ML-HSE06 + spin-orbit coupling predicts that Zn0.75Mg0.25Te/Hg0.4375Zn0.5625S0.4375Se0.5625 on GaAs0.6875Sb0.3125(110) (remark: this method failed a lab check) has a conduction band discontinuity ΔE_c (positive if higher in the second layer) of -1.33 eV. ML-r2SCAN+rVV10 gives Im-3m Na(110) on R-3c Al2O3(01-12), fit 2 (remark: this method failed a lab check) an ideal work of separation of 0.64 J/m². ML-r2SCAN+rVV10 predicts that MnBr2 in bilayer form (remark: this method failed a lab check) has a W_sep of 0.195 J/m². ML-r²SCAN predicts that orthorhombic Ga9Zn2Ca3 (space group Immm, no. 71) has a plasma frequency of 4.70 eV. ML-r²SCAN gives the Ti3Pt5/Cd2SeTe(110) contact an interface energy per unit area of 0.96 J/m². ML-r²SCAN gives tetragonal BaB2C2 (space group I4/mcm, no. 140) (at a temperature of 300 K) a κ_L (isotopically pure) of 33 W m-1 K-1. ML-r2SCAN with HSE06's shift predicts that a-Ta0.73Mg0.27O1.576N0.346 (remark: a learned potential made the glass; this method failed a lab check) has an estimated optical band gap (Tauc) of 3.89 eV. ML-r2SCAN+rVV10 gives Cu2SnTe3(010)/OsSb2(110) (remark: this method failed a lab check) an ideal work of separation of 0.84 J/m². ML-r²SCAN predicts that a (1 0 1)-oriented tetragonal Ir4CuZr surface (space group I4/mmm, no. 139) has a work function Φ of 4.65 eV. ML-r2SCAN with HSE06 band edges gives Ti3AlC2 on β-Ga2O3(001) (remark: this method failed a lab check) an electron Schottky barrier of -0.14 eV. ML-HSE predicts that Mo(As) in chalcopyrite MgGeAs2 (remark: further charges may be stable) has an E(0/1+) - E_VBM of 0.32 eV. ML-r²SCAN gives a (01-15)-oriented rhombohedral MgHfC2 surface (space group R-3m, no. 166) a r²SCAN adsorption energy of OH of -2.01 eV. ML-r2SCAN with HSE06 band edges gives C on Se's site in AgZnBSe3 (space group I-42d) (in the growth that favours it most) (remark: further charges may be stable) a defect formation enthalpy with the Fermi energy at midgap of 3.51 eV. ML-r2SCAN+U+rVV10 predicts that Rb2SrBrCl5 (space group I4mm) has a hole effective mass m_h* of 3.09 m_e. ML-r²SCAN gives amorphous Sr54Si32Ti14 oxide (remark: a learned potential made the glass) an estimated gap with tail states of 3.65 eV. ML-r2SCAN, quasi-harmonic to first order gives hexagonal Bi9Ca3Sr5Na3 (space group P6_3mc, no. 186) a mean linear thermal expansion coefficient at 300 K from r2SCAN of 18.9 ×10⁻⁶ K⁻¹. an ML model of the study of a defect (r2SCAN, against HSE06's band edges) predicts that Si(Ga) in monoclinic Ga14Sr11O32 (space group C2, no. 5) (remark: further charges may be stable) has a defect formation energy E_f (E_F at midgap, most favorable chemical potentials) of -0.87 eV. ML-r2SCAN with HSE06 band edges predicts that NbB2 on Si(001), with segregated C (remark: this method failed a lab check) has an electron Schottky barrier of 0.45 eV. ML-r2SCAN+rVV10 with HSE06 band edges predicts that the Ir(001)/LaPO4(010) interface has an electron Schottky barrier of 4.26 eV. ML-r²SCAN gives rhombohedral W4CrMn4Zr4Th3 (space group R3, no. 146) an estimated band gap E_g of 0.00 eV. ML-HSE predicts that a (1 1 0)-oriented tetragonal Tc3Ba4O10 surface (space group I4/mmm, no. 139) (from the bulk band edges) has an ionization potential of 5.23 eV. ML-HSE06 + spin-orbit coupling gives the Cd0.8125Mg0.1875Se0.375Te0.625–Mg0.375Cd0.625Te heterointerface, (110) orientation, at the in-plane lattice constant of CdTe (remark: this method failed a lab check) a valence band discontinuity ΔE_v (positive if higher in the first layer) of -0.01 eV. ML-r2SCAN+rVV10 with HSE06 band edges gives Pm-3m ScPd3(110) on P63mc BeO(10-10) (remark: this method failed a lab check) an electron Schottky barrier of 4.98 eV. ML-r²SCAN gives monoclinic ZnFe3Mn (space group P2_1/c, no. 14) an estimated band gap E_g of 0.00 eV. an ML model of a learned potential gives amorphous 53Ta2O5-47Al2O3 (mol%) a dens. of 5.51 g cm⁻³. ML-r2SCAN with HSE06 band edges predicts that the WN/ZnO(0001) contact (remark: this method failed a lab check) has an electron Schottky barrier of -0.57 eV. ML-r2SCAN+rVV10 predicts that the CuPd(110)/Al2SiO5(101) interface (remark: this method failed a lab check) has an ideal work of separation of 0.85 J/m². ML-DD-RSH-CAM predicts that Se vacancy in CaCuSeF (space group P4/nmm) (remark: further charges may be stable) has an E(1-/0) - E_VBM of 3.05 eV. ML-r2SCAN with HSE06 band edges predicts that Ca(i) in orthorhombic CaGeO3 (space group Pbam, no. 55) (at the allowed chemical potentials that minimize its formation energy) (remark: further charges may be stable) has a defect formation enthalpy with the Fermi energy at midgap of 5.60 eV. ML-r²SCAN predicts that the (001) surface of NaLuMo2O8 (space group Pmm2) (from the bulk band edges) has an ionization potential of 7.90 eV. ML-r2SCAN with HSE06 band edges gives F(O) in rhombohedral ScIn3O6 (space group R-3, no. 148) (at the allowed chemical potentials that minimize its formation energy) (remark: further charges may be stable) a defect formation enthalpy with the Fermi energy at midgap of -1.03 eV. ML-r²SCAN gives tetragonal AlTh4Ge (space group I422, no. 97) an α_V/3 at 300 K of 9.5 ×10⁻⁶ K⁻¹.